Calculated results with some random noise added

compound & symmetry & system & functional & result \\
\hline
m-HfO2 & - & nearest-neighbor pair of substitutional tantalum on the hafnium sublattice and a Sr_Hf substitution & approximate HSE06 & binding energy (positive if they attract) (Sr_Hf(-2) + Ta_Hf(-1) → Sr_Hf–Ta_Hf(-3)) -0.13 eV \\
hexagonal GaN & - & substitutional Fe on the Ga site and the Ga vacancy side by side & approximate HSE06 & binding energy (attraction positive) for Fe_Ga(0) + v_Ga(0) → Fe_Ga–v_Ga(0) 0.09 eV \\
alpha-Al2O3 & R-3c & Ti_Al-Y_Al pair & approximate HSE06 & energy released by the reaction Ti_Al(-1) + Y_Al(0) → Ti_Al–Y_Al(-1) 0.51 eV \\
4H-SiC & - & O on C's site next to Sc on Si's site & approximate HSE06 & binding energy with pair and constituents neutral 4.41 eV \\